Estimated by a model fitted to DFT

## Pm-3m TaIr3(110) on P63/mmc Ru(0001)
estimated r²SCAN+rVV10 results
work of interfacial separation: 4.99 J m-2

## P6/mmm NbAu2(11-20) on Pm-3m Ca3PN(110)
estimated r²SCAN+rVV10 results
remark: this method failed a lab check: work of separation
work of interfacial separation: 1.46 J m-2

## RbCl(100)/HfS₂(0001) interface
estimated r²SCAN+rVV10 results
work of interfacial separation: 0.23 J m-2

## Ru(101̄0)/LaAsTe(100) interface
estimated r²SCAN+rVV10 results
remark: this method failed a lab check: work of separation
work of interfacial separation: 2.41 J m-2

## Er(101̄0)/LuS(100) interface
estimated r²SCAN+rVV10 results
work of interfacial separation: 1.7 J m-2

## YPd₃(100)/Ga(111) interface
estimated r²SCAN+rVV10 results
work of interfacial separation: 3.43 J m-2

## SrPd₂(100)/ZrSe₃(001) interface
estimated r²SCAN+rVV10 results
remark: this method failed a lab check: work of separation
work of interfacial separation: 1.38 J m-2

## TbZn(110)/ZrPtGe(001) interface
estimated r²SCAN+rVV10 results
work of interfacial separation: 3.12 J m-2

## Ca(111)/NiSb(101̄0) interface
estimated r²SCAN+rVV10 results
work of interfacial separation: 2.1 J m-2

## AlNbO₄(110)/ScAuSn(110) interface
estimated r²SCAN+rVV10 results
work of interfacial separation: 1.3 J m-2

## Zn(0001) on TiC(001) (rock salt structure)
estimated r²SCAN+rVV10 results
remark: this method has passed no lab check, and failed one on pairs that react
work of separation (WoS): 1.79 J m-2

## cubic CdS(100)/LaYO₃(100) interface
estimated r²SCAN+rVV10 results
work of interfacial separation: 0.86 J m-2